# Machine-learning estimates for materials that may not exist (not simulated directly)

When a SrGeO3/SrTixGe1−xO3 (x = 0.25) heterostructure (substrate: GdScO3(001)) is calculated with an ML model of a dielectric-dependent hybrid with spin–orbit coupling (remark: this method failed a lab check), the hole barrier from SrGeO3 into SrTi0.25Ge0.75O3 is -0.08 eV. We ran ML-DFT-r2SCAN on Li and Rh on each other's sites in Li2RhAl (F-43m) (charge: 0) and found that its formation energy of a close antisite pair is 0.53 eV. We ran ML-DFT-r2SCAN on CuAl in contact with InAlP2(110) and found that its areal energy density of the interface is 1.01 J/m². When Np vacancy in K3Np2O7 (Ibam) is calculated with ML-r²SCAN with HSE06 band edges (remark: further charges may be stable), the charge-state transition level (0/-1) referenced to the VBM is 1.23 eV. When fcc aluminum(111) surface is calculated with ML-DFT-r2SCAN, the vacuum work function is 4.12 eV. We ran ML-r²SCAN+U+rVV10 on Mn2GaCr3O8 (R-3m) and found that its estimated VBM–CBM gap is 2.93 eV. We ran ML-DFT-r2SCAN on paired Ge-on-Sr and Sr-on-Ge antisites in Sr5Al5Ge (P4mm, #99) (charge: 0) and found that its formation energy of a close antisite pair is 3.18 eV. We ran ML-r²SCAN+rVV10 with HSE06 band edges on SrBi2Ta2O9(100) [Cmc2_1] deposited on TeO2(100) [P4_12_12] and found that its hole barrier from SrBi2Ta2O9 into TeO2 is -0.82 eV. When Y on Sr's site in Sr5MgS6 (C2/m) is calculated with ML-r²SCAN+rVV10 with HSE06 band edges (remark: further charges may be stable), the charge-state transition level (+1/0) referenced to the VBM is 3.43 eV. When IrPdZnIn (F-43m, #216) is calculated with ML-DFT-r2SCAN, the bulk modulus B is 181 GPa. When CoAsS(010) [Pca2_1] covered by LaOF(100) [P4/nmm], coincidence cell 3 is calculated with ML-r²SCAN+rVV10 (remark: this method failed a lab check), the work of separation (WoS) is 0.52 J/m². We ran ML-r²SCAN+rVV10 on Pm-3m YMg(111) on I-42m Cu2CdGeSe4(001) (remark: this method failed a lab check) and found that its work of separation (WoS) is 3.36 J/m². We ran ML-r²SCAN+rVV10 on H26C15S4NClO5 (P2_1/c, #14) and found that its m_h* is 14.2 m_0. When 1L ZrNCl supported on W(111) is calculated with ML-r²SCAN+rVV10 with HSE06 band edges (remark: this method failed a lab check), the electron barrier height is -0.07 eV. We ran ML-DFT-r2SCAN on a neutral missing Mg atom (v_Mg) in MgNiAu2 (P4/mmm, #123) (Mg-rich) and found that its formation energy is 2.07 eV. We ran ML-r²SCAN and r²SCAN+rVV10 on In4Sb2S9 (P6_122, #178) and found that its static dielectric constant κ is 28.0. When amorphous AlSrON (24.4 at.% Al, 20.8 at.% Sr, 49.3 at.% O and 5.5 at.% N) is calculated with ML-r²SCAN+rVV10 (remark: a learned potential made the glass), the formation energy per atom (E_form) is -3.03 eV per atom. We ran ML-r²SCAN+rVV10 on amorphous Zn59In28Ga8Sn5 oxide (remark: a learned potential made the glass) and found that its Young's modulus is 101 GPa. We ran ML-r²SCAN with HSE06's shift on amorphous Al47Zr42Nb11 oxide (remark: a learned potential made the glass; this method failed a lab check) and found that its estimated Tauc band gap is 4.57 eV. When a β-AlxIn1−xGaO3 (x = 0.5)/β-AlxIn1−xGaO3 (x = 0.75) heterostructure (substrate: β-In0.25Ga1.75O3(010)) is calculated with an ML model of a dielectric-dependent hybrid with spin–orbit coupling (remark: this method failed a lab check), the electron barrier from β-Al0.5In0.5GaO3 into β-Al0.75In0.25GaO3 is 0.57 eV. When KBa2CaHf3NbO12 (P2_1, #4) is calculated with ML-DFT-r2SCAN, the bulk modulus B is 156 GPa. When Nb3Pt4Al2 (C2/m, #12) is calculated with ML-DFT-r2SCAN, the estimated VBM–CBM gap is 0.00 eV. We ran ML-r²SCAN and r²SCAN+rVV10 on CaGa2Se2S2 (R-3m, #166) and found that its ε_∞ is 5.58. We ran ML-DFT-r2SCAN on the (110) surface of Tb4Cu2Pd5Pt5 (C2221) and found that its surface energy is 1.60 J/m². When O-site Ba (Ba_O) in silver aluminum oxide (AgAlO2) (R-3m, #166) is calculated with ML-DFT-HSE06 (remark: further charges may be stable), the charge-state transition level (+1/0) referenced to the VBM is 2.14 eV. When the (121) surface of ZnGeF4 (I-4) is calculated with ML-DFT-r2SCAN, the surface energy is 0.19 J/m². We ran ML-DFT-r2SCAN on NbPd9Sn2 (P4/mmm, #123) and found that its plasma frequency ω_p is 2.46 eV. When AgMnRuCl6 (P42nm) is calculated with ML-DFT-HSE06, the estimated VBM–CBM gap is 1.54 eV. We ran ML-DFT-r2SCAN on Ga7Sn3PtRh7 (P63mc) and found that its enthalpy of formation is -0.56 eV per atom. We ran ML-DFT-r2SCAN on a neutral missing C atom (v_C) in Hf4ZnC3 (P6_3/mmc, #194) (C-rich) and found that its formation energy is 2.66 eV. When the (101) surface plane of shimazakiite-4O (calcium pyroborate) is calculated with ML-DFT-r2SCAN, the ionization potential (IP) is 5.50 eV. When NaH(100) [Fm-3m] deposited on ZrGeO4(001) [I4_1/a] is calculated with ML-r²SCAN+rVV10 with HSE06 band edges, the hole barrier from NaH into ZrGeO4 is 2.04 eV.